Approximate values from a learned model for known or invented materials (not calculations).

When Sb37Se46S17 glass (at.%) is calculated with ML-r²SCAN with HSE06's shift (remark: a learned potential made the glass; this method failed a lab check), the estimated Tauc gap is 1.50 eV.
When Sb33P31Se36 glass (at.%) is calculated with ML-r²SCAN with HSE06's shift (remark: a learned potential made the glass; this method failed a lab check), the estimated Tauc gap is 0.78 eV.
We ran ML-r²SCAN with HSE06's shift on amorphous Co59Ta41 oxynitride with 46% N (remark: a learned potential made the glass; this method failed a lab check) and found that its estimated Tauc gap is 3.11 eV.
When amorphous La73S27 oxide is calculated with ML-r²SCAN with HSE06's shift (remark: a learned potential made the glass; this method failed a lab check), the estimated Tauc gap is 5.42 eV.
When amorphous Cu43Ba38Hf19 oxide is calculated with ML-r²SCAN with HSE06's shift (remark: a learned potential made the glass; this method failed a lab check), the estimated Tauc gap is 3.87 eV.
We ran ML-r²SCAN with HSE06's shift on Al2O3–ZnO–GeO2–P2O5 glass (38.1 mol% Al2O3, 43.2 mol% ZnO, 12.9 mol% GeO2, 5.8 mol% P2O5) (remark: a learned potential made the glass; this method failed a lab check) and found that its estimated Tauc gap is 4.32 eV.
When Zr15Te50S35 glass (at.%) is calculated with ML-r²SCAN with HSE06's shift (remark: a learned potential made the glass; this method failed a lab check), the estimated Tauc gap is 0.82 eV.
We ran ML-r²SCAN with HSE06's shift on amorphous Al71Zr15As14 oxide (remark: a learned potential made the glass; this method failed a lab check) and found that its estimated Tauc gap is 5.25 eV.
When Ge0.64Al0.28La0.08O1.07N0.5 glass is calculated with ML-r²SCAN with HSE06's shift (remark: a learned potential made the glass; this method failed a lab check), the estimated Tauc gap is 4.01 eV.
When Ga53Si5As7S35 glass (at.%) is calculated with ML-r²SCAN with HSE06's shift (remark: a learned potential made the glass; this method failed a lab check), the estimated Tauc gap is 1.44 eV.
When amorphous Sb59In19Te22 is calculated with ML-r²SCAN with HSE06's shift (remark: a learned potential made the glass; this method failed a lab check), the estimated Tauc gap is 0.27 eV.
When amorphous Ni82Ga12Si6 oxide is calculated with ML-r²SCAN with HSE06's shift (remark: a learned potential made the glass; this method failed a lab check), the estimated Tauc gap is 3.92 eV.